crystal, symmetry, case, method, remark, result
non-crystalline In2O3-SnO2-SiO2 (molar ratio 47.1:32.4:20.6), -, -, ML-r2SCAN+rVV10, a learned potential made the glass, Young's modulus 105 GPa
Ca4Ni, Fddd, -, ML-r2SCAN+rVV10, -, formation energy -0.01 eV per atom
LaCo2Ga, I4/mmm, -, ML-r²SCAN, -, bulk modulus 73 GPa
BeCuS4ScSi, Pna2_1, -, ML-HSE06, -, predicted band gap 2.12 eV
HgSb4, P2_1/c, -, ML-r2SCAN+rVV10, -, formation energy 0.07 eV per atom
cubic C(110)/Sm2O2Se(01-11), -, -, ML-r2SCAN+rVV10 with HSE06 band edges, 4f levels left out, valence offset (film less substrate) -0.14 eV
non-crystalline As51Sn19Zn16Si14, -, -, ML-r2SCAN+rVV10, a learned potential made the glass, Young's modulus 51.4 GPa
Al7O47Pr14TiTl2Y7, P-1, -, ML-r²SCAN, -, electronic permittivity 4.44
PtSnSr, P6_3/mmc, (20-21) surface, ML-r²SCAN, -, work function 3.38 eV
AgMg2Mo13V3, P6_222, -, ML-r²SCAN, -, phonon-limited resistivity at 300 K 37.4 μΩ cm
CoSi(100) on Mg2SiO4(100), -, -, ML-r2SCAN+rVV10 with HSE06 band edges, this method failed a lab check, electron barrier 3.10 eV
Ga17InLa11Zn21, Amm2, -, ML-PBEsol, -, bulk modulus 76 GPa
CaLiSi, P3, -, ML-r²SCAN, -, predicted band gap 0.00 eV
junction between In0.1875Al0.8125As0.125Sb0.875 and CdSSe (Se fraction 0.9375) on a (001) InAs substrate, -, -, ML-HSE06+SOC, this method failed a lab check, hole barrier from the first layer into the second 1.20 eV
amorphous In52Ti48 oxide, -, -, ML-r2SCAN+rVV10, a learned potential made the glass, density 5.53 g/cm³
Bi5P2Po4Se4Y8, P2/m, -, ML-r2SCAN+rVV10, -, shear modulus 26.8 GPa
2L-GeCd2Se4, -, -, ML-r2SCAN+rVV10, this method failed a lab check, work of separation 0.279 J/m²
amorphous Mg67Ta16Ir10Ga7 oxide, -, -, ML-r²SCAN, a learned potential made the glass, static dielectric constant 13.2
amorphous Ge35Sb9Ga6Te23S27, -, -, ML-r2SCAN+D3, a learned potential made the glass, formation energy -0.12 eV/atom
Bi3Na2RbS3Te3, C2/m, -, ML-r2SCAN+rVV10, -, predicted band gap 1.53 eV
amorphous Sn66Hf34 oxide, -, -, ML-r2SCAN+rVV10, a learned potential made the glass, formation energy -2.39 eV/atom
Ba16Bi4As4O5, C2, "neutral Bi vacancy, Bi-rich", ML-r²SCAN, -, formation energy 1.80 eV
MgSr3O4, Cm, -, ML-B3LYP, -, electronic permittivity 3.10
Au4Cs3K, Pmmm, -, ML-r²SCAN, -, electronic permittivity 5.79